# Estimates from a network trained on simulations

According to ML-r2SCAN with HSE06 band edges, ZrW2 on 4H-SiC(000-1) (remark: this method failed a lab check) has an electron barrier of 1.61 eV.

According to ML-r2SCAN+D4, the O3STi2(001) surface (space group P4/nmm, tetragonal) has a surface energy of 0.21 J/m2.

According to ML-DFT (r2SCAN), Bi3O9S2V2Y (space group I-4, tetragonal) has an electronic permittivity of 6.60.

At the ML-DFT (r2SCAN) level, the Ca9Pd9W2Zn6(112) surface (space group P212121, orthorhombic) shows a work function of 3.17 eV.